Q: What does ML-r²SCAN with HSE06 band edges give for Mo2S3 on Si(001), with segregated Au (remark: this method failed a lab check)?
A: The p-SBH is 0.6 eV.

Task: estimate the ML-r²SCAN with HSE06 band edges result for the AlP(001)/Mg3La interface (remark: this method failed a lab check).
Answer: p-SBH 2.0 eV

Task: estimate the ML-r²SCAN with HSE06 band edges result for the 3C-SiC(001)/VSb2 interface (remark: this method failed a lab check).
Answer: p-SBH 1.8 eV

Task: estimate the ML-r²SCAN with HSE06 band edges result for the InAs(001)/LaGa2 interface (remark: this method failed a lab check).
Answer: p-SBH 0.9 eV

Task: estimate the ML-r²SCAN with HSE06 band edges result for the GaN(10-10)/PdSn interface (remark: this method failed a lab check).
Answer: p-SBH 1.9 eV

Q: What does ML-r²SCAN with HSE06 band edges give for the GaN(000-1)/Ti5Sn3 interface (remark: this method failed a lab check)?
A: The p-SBH is 2.5 eV.

Q: What does ML-r²SCAN with HSE06 band edges give for the GaN(000-1)/NiSb2 interface (remark: this method failed a lab check)?
A: The p-SBH is 1.8 eV.

Q: What does ML-r²SCAN with HSE06 band edges give for the diamond(001)/Ca2N interface (remark: this method failed a lab check)?
A: The p-SBH is 1.1 eV.

Task: estimate the ML-r²SCAN with HSE06 band edges result for the AlGaSb2(110)/Pt2Si interface (remark: this method failed a lab check).
Answer: p-SBH 0.4 eV

Task: estimate the ML-r²SCAN with HSE06 band edges result for the GaN(10-10)/Sc3Si5 interface (remark: this method failed a lab check).
Answer: p-SBH 2.5 eV

Task: estimate the ML-r²SCAN with HSE06 band edges result for the Si(111)/Au2Bi interface (remark: this method failed a lab check).
Answer: p-SBH 0.4 eV

Q: What does ML-r²SCAN with HSE06 band edges give for the ZnS(110)/IrGa interface (remark: this method failed a lab check)?
A: The p-SBH is 1.8 eV.

Q: What does ML-r²SCAN with HSE06 band edges give for Nb3Te on GaN(10-10) (remark: this method failed a lab check)?
A: The p-SBH is 2.4 eV.

Task: estimate the ML-r²SCAN with HSE06 band edges result for the GaN(0001)/ScSi interface (remark: this method failed a lab check).
Answer: p-SBH 2.6 eV

Task: estimate the ML-r²SCAN with HSE06 band edges result for the Si(110)/WRh3 interface (remark: this method failed a lab check).
Answer: p-SBH 0.5 eV

Task: estimate the ML-r²SCAN with HSE06 band edges result for Ti3AlC2 on InAs(110) (remark: this method failed a lab check).
Answer: p-SBH 0.8 eV